Surrogate-model predictions

Compound; Theory; Remark; Work of separation [J/m²]
Pt (001)/TiAl-terminated antiperovskite-type Ti3AlN (111) interface; ML-r²SCAN+rVV10; this method has passed no lab check, and failed one on pairs that react; 6.04